Properties predicted by machine learning for real and hypothetical materials (not calculations).

## Y$_{3}$Ga$_{3}$Pd$_{6}$Pt$_{2}$Pb$_{3}$ (P1)
ML-r²SCAN results
interband part of Im ε(ω) at a photon energy of 3 eV: 11

## Zn2Ni2O3(O2) (P63/mmc)
ML-r²SCAN+U results
33 component of the elastic stiffness tensor in Voigt notation: 300 GPa

## Ag3PbRu4O12 (R3m)
ML-r²SCAN results
transport spin polarisation: -7 %

## Sc2TaB6 (Fddd)
ML-r²SCAN+rVV10 results
mass per unit volume: 6.4 g/cc

## Sc$_{3}$AlC$_{3}$ (Pmma)
ML-r²SCAN results
universal anisotropy index A^U: 0.5

## Cs$_{4}$U$_{2}$AtClF$_{10}$ (P$\bar{1}$)
ML-r²SCAN+U shifted to the HSE06 gap results
α at 589 nm (direct transitions only): 0 per μm

## Cs8RePb3I12Br6 (Cm), at 300 K
ML-r²SCAN+rVV10 results
median lifetime of the phonons responsible for heat conduction: 6 ps

## Zn$_{3}$CoNi$_{14}$Ge$_{2}$ (P3)
ML-r²SCAN results
interband part of Im ε(ω) at a photon energy of 5 eV: 7.3

## Cd3SeS2 (Fdd2)
ML-HSE results
estimated minimum direct band gap: 1.9 eV

## FeAsF$_{6}$ (Fm$\bar{3}$m)
ML-r²SCAN results
gap to the next-higher conduction band: 0.2 eV

## Mn3Sn4Rh (Fmmm)
ML-r²SCAN results
sound velocity v$_{T}$ (shear mode): 2.2 km/s

## Pd$_{3}$Pt$_{2}$Ag (R$\bar{3}$m)
ML-r²SCAN results
reflectance at 633 nm: 73 %

## BeCdTe2 (Pbcn)
ML-r²SCAN + spin-orbit coupling results
valence-band spin-splitting energy: 0.0 meV

## MgCsBr3 (P63/mmc, hexagonal)
ML-r²SCAN+rVV10 results
effective hole mass along the crystallographic c axis: 1.9 m0

## Ca$_{3}$Sr$_{2}$Cu$_{2}$Se$_{4}$ (P$\bar{3}$m1)
ML-r²SCAN+rVV10 results
estimated minimum direct band gap: 1.0 eV

## Cd$_{7}$SnSb$_{16}$ (P1)
ML-r²SCANh results
mass per unit volume: 5.9 g/cc

## ZnFe$_{3}$Te$_{2}$Se$_{2}$ (P1)
ML-HSE results
birefringence magnitude: 0.17

## Mg$_{2}$Ni$_{3}$Sb (P6$_{3}$/mmc)
ML-r²SCAN results
interband part of Im ε(ω) at a photon energy of 3 eV: 13

## BaLa$_{2}$S$_{4}$ (Pnma)
ML-r²SCAN+rVV10 results
vib. free energy (200 K): 4 meV atom⁻¹

## Mg2N (P-3m1)
ML-r²SCAN+rVV10 results
Poisson's ratio ν: 0.30

## AgIn$_{3}$Te$_{5}$ (P1)
ML-r²SCAN + spin-orbit coupling results
spin-splitting coefficient α$_{CB}$: 0.318 eV Å

## Ti$_{2}$Cr$_{3}$SiH$_{3}$O$_{12}$ (P2)
ML-r²SCAN+U results
estimated minimum direct band gap: 1.9 eV

## KCdScO$_{3}$ (Cmcm)
ML-r²SCAN results
V/N: 15 Å^3/atom

## LaV(AsO$_{4}$)$_{2}$ (C2), calculated at 300 K
ML-r²SCAN+U results
percentage share of four-phonon interactions in the scattering of heat-conducting phonons: 11